Neural-network predictions for possibly hypothetical materials (not calculations).

| crystal | symmetry | method | remark | result |
|---|---|---|---|---|
| NaCdVO4 | Cmcm | ML-r2SCAN | without LO-TO splitting | highest phonon wavenumber at q = 0 (without LO–TO splitting) 906 cm⁻¹ |
| In3AlTeSe3 | P3m1 | ML-r2SCAN | - | optical dielectric constant calculated with r2SCAN 7.17 |
| La2CoTe3Ge4 | P31m | ML-r2SCAN | - | plasma energy ħω_p 2.21 eV |
| ZrCu5/β-Ga2O3(100) | - | ML-r2SCAN with HSE06 band edges | this method failed a lab check | barrier height ΦBn 0.24 eV |
| CrNi9In2 | P4/mmm | ML-r2SCAN+rVV10 | - | G-modulus 83 GPa |
| TiAl(101) deposited on LiGaO2(100) (β-NaFeO2 type) | - | ML-r2SCAN+rVV10 | this method failed a lab check | ideal work of separation (W_sep) 2.52 J m⁻² |
| Ba3Ti/a-SiO2 stack | - | ML-r2SCAN | a learned potential made the glass; this method failed a lab check | effective work function (EWF) 2.82 eV |
| HoV2Rh6S10 | P-1 | ML-r2SCAN | - | plasma energy ħω_p 1.19 eV |